Estimates, from a fitted model

# ML-estimated Debye temperature [K]; ML-estimated volume per atom [Å³]; ML-estimated highest Raman-active frequency [cm⁻¹]; ML-estimated hardness [GPa]
PbRu$_3$Br$_{13}$: 123, 30.3, 297, 1.14
Cr$_{1.21}$Se$_{1.5}$Te$_{0.5}$ (P$\bar{3}$, trigonal): 238, 20.7, 277, 3.16
RuAlTm: 263, 18.29, 352, 6.1
Sn$_8$InRb$_5$: 145, 38.4, 198, 1.36
GaZrHo$_2$: 230, 24.9, 176, 2.52
V2NaRh: 307, 16.17, 335, 3.57
Hf$_{0.95}$Ta$_{0.05}$: 219, 22.3, 145, 2.12
Cu$_3$O$_{12}$Ru$_4$Sr: 495, 10.39, 655, 12.8
MgZrNi$_2$Sb$_2$ (F$\bar{4}$3m, cubic): 344, 18.54, 273, 5.8
Zr$_2$Lu$_2$O$_7$: 500, 12.80, 801, 13.4
Ce$_2$N$_4$SrZn (Cmcm, orthorhombic): 394, 15.09, 655, 8.3
RuCrBaAs$_2$ (I4/mmm, tetragonal): 256, 21.3, 294, 4.49
Zr$_{2.6}$Pd$_2$Sn$_{0.4}$ (P4$_2$/mnm, tetragonal): 247, 19.05, 225, 5.9
Bi$_5$Fe$_2$Zr$_{13}$: 259, 22.2, 216, 5.2
Ca3Sb5S: 233, 27.6, 266, 2.27
Fm-3m SeC: 142, 25.2, 946, 1.73
Tm2P7Pd12: 253, 15.13, 390, 4.60
CaP$_{12}$Pd$_4$: 398, 16.98, 476, 8.4
EuPd$_2$Si$_{1.84}$Ge$_{0.16}$: 265, 17.79, 347, 5.1
YbRu2Sb2: 225, 19.88, 257, 4.84
RbScW$_2$O$_8$: 258, 18.01, 999, 4.42
Re$_{0.95}$Si$_{0.05}$: 375, 14.48, 237, 9.4
YSbAu: 234, 23.6, 174, 3.30
Li$_{0.88}$Nb$_3$O$_{0.47}$N$_{3.53}$: 476, 10.69, 723, 16.3
La$_{0.83}$Sc$_{0.17}$: 157, 35.2, 147, 0.50
SrYb3Ag4Sb5: 190, 25.2, 177, 2.50
Ba$_{0.92}$Ni$_4$Sb$_{8.17}$Sn$_{3.83}$: 263, 23.6, 205, 4.87
IrScSb: 260, 19.22, 238, 6.4
Fe$_{0.57}$Ni$_{0.43}$: 386, 11.65, 293, 2.25
Co$_{1.45}$Fe$_{0.55}$CrGa: 393, 12.05, 260, 4.83
SmFe11.12Mo0.88: 379, 13.52, 348, 7.1
Mn$_4$LaSb$_{12}$ (Im$\bar{3}$, cubic): 256, 24.7, 200, 3.17